Estimated by a model fitted to DFT

Interstitial H next to interstitial Li in rock-salt MgO was studied in ML-predicted HSE06, where its defect-pair binding energy for H_i(+1) + Li_i(+1) → H_i–Li_i(+2) equals -0.22 eV.
Within ML-HSE06, the Al_Sn-Mg_Sn complex in rutile SnO2 is found to have a binding energy associated with Al_Sn(-1) + Mg_Sn(-1) → Al_Sn–Mg_Sn(-2) of 0.11 eV.
Within ML-estimated HSE06, the first-neighbour pair formed by Si occupying one Hf site and Nb on the Hf sublattice in HfSiO4 in I41/amd is found to have a Fermi-level-dependent binding energy at the valence band's top of -0.55 eV.
A complex of B substituting for Sr and Re substituting for Sr at nearest-neighbour separation in tetragonal SrTiO3 was studied in ML-estimated HSE06, where its energy released by the reaction B_Sr(+1) + Re_Sr(+4) → B_Sr–Re_Sr(+5) equals 0.39 eV.
Within surrogate HSE06, the 1NN complex of a single Ge atom replacing Si with Re substituting for Si in α-quartz SiO2 is found to have an energy lowering upon pairing, Ge_Si(0) + Re_Si(+2) → Ge_Si–Re_Si(+2) of -0.01 eV.
Within estimated HSE06, a nearest-neighbor pair of interstitial O and Se replacing a N atom in beta-Si3N4 is found to have a binding energy (positive if they attract) (Se_N(+1) + O_i(0) → Se_N–O_i(+1)) of 0.4 eV.
C on O's site next to Cu on In's site in cubic In2O3 was studied in ML-predicted HSE06, where its binding energy of the pair in charge state +2 equals 4.08 eV.
Within estimated HSE06, bismuth substituting for silicon paired with a manganese atom at an interstitial site in diamond cubic Si is found to have a complex binding energy, Bi_Si(+1) + Mn_i(+1) → Bi_Si–Mn_i(+2) of -0.16 eV.
P on Si's site next to Zr on Si's site in beta-SiC was studied in surrogate HSE06, where its energy gain upon P_Si(+1) + Zr_Si(0) → P_Si–Zr_Si(+1) equals 0.06 eV.
Within ML-estimated HSE06, one B atom in place of a host Hf atom next to one W atom in place of a host Hf atom in HfZrO4 in Pc (an ordered alloy) is found to have a binding energy (positive if they attract) (B_Hf(-1) + W_Hf(0) → B_Hf–W_Hf(-1)) of 0.25 eV.
Within estimated HSE06, W on Ga's site next to a vacancy of Ga in zinc-blende GaAs in F-43m is found to have a binding energy (positive if they attract) (W_Ga(+1) + v_Ga(-3) → W_Ga–v_Ga(-2)) of 1.08 eV.
Te at a S site paired with a H atom at an interstitial site in zinc-blende ZnS was studied in ML-HSE06, where its binding energy of the +1 complex equals 0.3 eV.
Within ML-HSE06, the nearest-neighbour pair of a single Ge atom replacing In and the Cu_i defect in zinc-blende InP is found to have a binding energy evaluated at the conduction band's bottom of -0.24 eV.
Within surrogate HSE06, a vacancy on the O sublattice and substitutional W on the Ti site side by side in anatase (TiO2) is found to have a binding energy (positive if they attract) (W_Ti(+1) + v_O(+2) → W_Ti–v_O(+3)) of -0.13 eV.
Within ML-estimated HSE06, a nearest-neighbor pair of a Sn_Cu substitution and a Cu_O substitution in cuprite Cu2O is found to have a reaction energy gain for Cu_O(0) + Sn_Cu(0) → Cu_O–Sn_Cu(0) of 1.85 eV.
Within ML-estimated HSE06, the Li_Ga-Ga_i pair in β-Ga2O3 is found to have a binding energy (positive if they attract) (between neutral defects) of 8.34 eV.
Within estimated HSE06, the B_C-Li_C pair in C in Fd-3m is found to have a stabilization energy of the pair in B_C(-1) + Li_C(0) → B_C–Li_C(-1) of 0.96 eV.
An interstitial Mn atom and Br at a site normally held by O on neighbouring sites in bixbyite Sc2O3 was studied in ML-HSE06, where its neutral binding energy equals 0.79 eV.
Within estimated HSE06, the Be-on-Ga substitution and one S atom in place of a host O atom on neighbouring sites in InGaZnO4 in P2/m (an ordered alloy) is found to have a binding energy for E_F pinned at the valence band's top of 2.16 eV.
Within ML-predicted HSE06, a vacancy on the O site beside Br at an O site in θ-Al2O3 is found to have a stabilization energy of the pair in Br_O(-1) + v_O(0) → Br_O–v_O(-1) of 1.24 eV.
A complex of substitutional B on the Al sublattice and Be replacing an Al atom in zinc-blende AlAs was studied in estimated HSE06, where its binding energy (Fermi level at mid-gap) equals -0.06 eV.
C on Ca's site next to interstitial Cu in fluorite CaF2 was studied in ML-predicted HSE06, where its charge-conserving binding energy for C_Ca(-2) + Cu_i(0) → C_Ca–Cu_i(-2) equals 4.02 eV.
Within ML-HSE06, an As_O substitution next to an O_i interstitial in monoclinic HfO2 in P21/c is found to have a pair binding energy (As_O(+1) + O_i(0) → As_O–O_i(+1)) of 3.67 eV.
Within ML-HSE06, F on O's site next to interstitial N in cubic Y2O3 in Ia-3 is found to have a binding energy of the +4 complex of -0.63 eV.